Estimates, from a fitted model

Columns: ML-estimated thermal conductivity [W/m·K]; ML-estimated volume modulus [GPa]; ML-estimated Debye θ [K]; ML-estimated melting point [kelvin]; ML-estimated modulus of rigidity [GPa]
TmAgSe2 0.9 57 200 1400 24
Cu9Fe6O22Si2 3.6 140 450 1400 53
ScNiAs 5.4 130 430 1700 72
V2CaCo2O8 2.4 90 440 1500 41
trigonal CaH2S2 (P-3m1) 7.2 21 290 860 12
Zr0.9Ti0.1CoSb 12 130 390 1900 80
Y0.1Al0.9N 6.5 180 790 2300 100
BaFeP 2.8 51 270 1500 31
MnSbTe3 1.1 29 160 910 16
YMg2Sb2 3.8 46 280 1600 33
Ta3Tl9Bi4Se18 0.42 35 150 1100 17
Li3Eu2As3 3.1 41 270 1500 31
Nd0.25La0.75S0.96 28 80 270 2300 40
GdMg4Al3O10 3.7 160 680 2000 90
Sn0.7Sb0.3 19 45 190 550 22
Ca21MgGe4N20 2.6 90 460 1700 44
NbCoSb 10 160 340 1800 70
SmHo2TaO7 1.0 150 430 2400 80
Rb2.95K0.05FeO3 1.2 41 230 1100 14
TiV2O7 (Pbca) 3.5 55 440 1300 37
In0.75Ga0.25Cu0.68Ag0.3Te2 1.5 42 190 1000 19
Rb2NiIn2S5 1.3 26 200 1200 13
Nd6BiSeNO10 1.3 110 320 1900 48
EuCo0.22Ni1.78As2 11 67 230 1500 38
LiY0.06Lu0.94F4 4.2 90 360 1100 36
Ba2GdTaO6 (barium gadolinium tantalate) 2.8 150 390 2600 72
monoclinic Rb2TlAs3Se6 (P2_1/c) 0.58 18 150 700 9
Sm0.99Nd0.01ScO3 2.7 180 510 2400 90
MgCd8Te7Se2 1.6 43 160 1300 14
RbHo2AgS4 1.4 58 240 1600 29
H2HfTeO6 3.7 110 450 1300 63
NbFeAl 9 180 450 1800 90